{"compound": "Mg2MnSn(10-12)", "space_group": "P6_3/mmc", "method": "ML-r²SCAN", "specific surface energy [J/m^2]": 0.8}
{"compound": "amorphous As28Sb25Se35Te12", "method": "ML-r2SCAN+rVV10", "remark": "a learned potential made the glass", "density [g/cc]": 5.2}